# ML estimates for real and hypothetical materials (not calculations)

- C6H4B2O4 (Pbca), O migration by the vacancy mechanism, charge: -2, path: the easiest: ML-r2SCAN on a learned potential's paths migration barrier 1.3 eV
- Mg2Ti3O8 (P31c), vacancy-mediated O self-diffusion, ion charge: -2, path: the easiest: ML-HSE06 on a learned potential's paths migration barrier 0.8 eV
- Ga3Al10O17 (Cm), vacancy-mediated O self-diffusion, path: the easiest: ML-r2SCAN on a learned potential's paths migration barrier 1.4 eV
- Ac2O2S (Pnnm), O migration by the vacancy mechanism, charge: -2, path: the easiest: ML-r2SCAN on a learned potential's paths migration barrier 0.8 eV